However they are worded, all statements below give machine-learned estimates of the named method's results, not calculations or measurements. Some random noise has been added.

This section concerns C at a substitutional site paired with As at a substitutional site in diamond-cubic Ge, whose binding energy (positive if they attract) (between neutral defects) in ML-estimated HSE06 is about 0.23 eV.
The ML-estimated HSE06 result for the binding energy (positive if they attract) (between neutral defects) of Li at the Ge position next to the Zn interstitial in zinc-blende Si0.5Ge0.5 (atomically ordered alloy) is about 4.8 eV.
ML-estimated HSE06 puts the pair binding energy (energy cost of separating the pair) for neutral pair from neutral constituents for Hf on Ge's site next to P on Si's site in zinc-blende SiGe (F-43m, an ordered alloy) at about 1.5 eV.
The entry for a defect pair of a substitutional Nb impurity and a substitutional Na impurity in diamond-cubic Ge records the ML-estimated HSE06 binding energy for neutral pair from neutral constituents (positive means attraction) as 2.4 eV.
This section concerns the scandium–selenium complex (Sc$_{\mathrm{Ge}}$–Se$_{\mathrm{Si}}$) in zincblende SiGe (F-43m, ordered alloy phase), whose binding energy E$_{b}$ (energy released on pairing) for neutral pair from neutral constituents in ML-estimated HSE06 is 2.7 eV.
Result for Cd on Si's site next to interstitial Zr in zinc-blende SiGe (F-43m, an ordered alloy), ML-estimated HSE06 level, binding energy (positive = bound) for neutral defects: about 2.09 eV.
The ML-estimated HSE06 binding energy for neutral defects (isolated defects minus complex) for Ru on Ge's site next to Sr on Ge's site in diamond-cubic Ge (Fd-3m) is 1.6 eV.
Note on a vacant silicon site next to an indium atom occupying a silicon lattice site in zincblende Si<sub>0.5</sub>Ge<sub>0.5</sub> (No. 216, chemically ordered alloy): binding energy (isolated defects minus complex) for neutral pair from neutral constituents with ML-estimated HSE06 is about 1.5 eV.
Within ML-estimated HSE06, the binding energy (positive if they attract) (between neutral defects) for the (Ba_Ge + Fᵢ) complex in zinc-blende Si₀.₅Ge₀.₅ (chemically ordered alloy) comes to 2.01 eV.
Going by ML-estimated HSE06, the interstitial binding energy (relative to the existing neutral cluster and a distant neutral interstitial, positive if bound) for an extra Au atom between lattice sites bound to a vacancy whose nearest neighbours include four Ge in Si-I should be 5.13 eV.
What does ML-estimated HSE06 give for the binding energy (positive if they attract) (between neutral defects) of aluminum at an interstitial site next to hafnium replacing silicon in zincblende Si0.5Ge0.5 (F-43m, long-range-ordered alloy)? 2.9 eV.
Based on ML-estimated HSE06, the binding energy of the complex for neutral defects (positive means attraction) for F on Si's site next to S on Si's site in zinc-blende SiGe (F-43m, an ordered alloy) is estimated at 1.2 eV.
Going by ML-estimated HSE06, the E_b for neutral defects (isolated defects minus complex) for the C_i–La_Si center in diamond cubic silicon should be about 2.0 eV.
The value we adopt for the ML-estimated HSE06 pair binding energy for neutral pair from neutral constituents (isolated defects minus complex) of an As–W defect pair (As$_{\mathrm{Si}}$–W$_{\mathrm{Si}}$) in diamond cubic silicon (Fd$\bar{3}$m, No. 227) is 1.6 eV.
In the ML-estimated HSE06 description of the Nb interstitial neighboring a missing Si atom (Nb(i)–V(Si)) in zinc-blende Si0.5Ge0.5 (an ordered alloy), the pairing energy (> 0 is attractive) for neutral pair from neutral constituents is 2.4 eV.
Going by ML-estimated HSE06, the complex binding energy for neutral pair from neutral constituents (positive = bound) for a nearest-neighbor Zr_i–Pd_Si pair in zinc-blende Si0.5Ge0.5 (an ordered alloy) should be 2.2 eV.
The interstitial detachment energy (cost of moving the added interstitial far from the cluster, all species neutral) obtained with ML-estimated HSE06 for an extra O atom between lattice sites trapped by the vacancy-dopant cluster In2V in α-germanium is 2.1 eV.
ML-estimated HSE06 predicts the binding energy of the complex (isolated defects minus complex) for neutral defects for the Pd(Ge)-Cu(i) complex in diamond-cubic Ge to be 1.6 eV.
